{"compound": "non-crystalline Si–P–Ga–O (26.7 at.% Si, 4.3 at.% P, 2 at.% Ga and 67.1 at.% O)", "method": "ML-r²SCAN with HSE06's shift", "remark": "a learned potential made the glass; this method failed a lab check", "predicted Tauc gap [eV]": 6.91}
{"compound": "lanthanum(III) chloride", "space_group": "P4/nmm", "system": "temp. 300 K", "method": "ML-r²SCAN", "lattice thermal conductivity κl in the absence of isotopic disorder [W/(m·K)]": 1.91}
{"compound": "non-crystalline Al–La–Si–Ti–O (14.9 at.% Al, 14.1 at.% La, 6.9 at.% Si, 2.3 at.% Ti and 61.8 at.% O)", "method": "ML-r²SCAN", "remark": "a learned potential made the glass", "per-atom formation energy [eV per atom]": -3.36}
{"compound": "monolayer WSe2 on Hf(10-10)", "method": "ML-r²SCAN+rVV10", "unrelaxed separation energy per unit area [J/m²]": 1.67}
{"compound": "PdZn12", "space_group": "I4/mmm", "method": "ML-r²SCAN", "formation energy [eV per atom]": -0.08}
{"compound": "Au(001) on BaWO4(101) (scheelite structure)", "method": "ML-r²SCAN+rVV10 with HSE06 band edges", "n-type SBH [eV]": 3.65}
{"compound": "ordered AgGaTe1.5S0.5", "space_group": "C2", "system": "vacancy on the Ag sublattice", "method": "ML-DD-RSH-CAM", "remark": "further charges may be stable", "(0/-) level relative to the valence band maximum [eV]": 0.00}
{"compound": "RhW2O2F5", "space_group": "C2", "method": "ML-HSE", "formation energy [eV per atom]": -1.97}
{"compound": "BrCd2PS2Zn2(110)", "space_group": "P21", "method": "ML-r²SCAN+rVV10", "specific surface energy [J/m²]": 0.49}
{"compound": "Al2BMn2Re6Zn", "space_group": "P4132", "system": "paired B-on-Re and Re-on-B antisites, charge: 0", "method": "ML-r²SCAN", "energy cost of swapping two nearby atoms [eV]": 1.86}
{"compound": "I4/mmm NbPd3(001) on R-3m RbTmO2(10-14), fit 2", "method": "ML-r²SCAN+rVV10", "remark": "this method failed a lab check", "work of separation [J/m²]": 1.37}
{"compound": "junction between β-AlGaO3 and β-(Al0.75Ga0.25)2O3 on β-Al0.25Ga1.75O3(−201)", "method": "an ML model of a dielectric-dependent hybrid with spin–orbit coupling", "remark": "this method failed a lab check", "valence band discontinuity ΔEv (positive if higher in β-AlGaO3) [eV]": 0.19}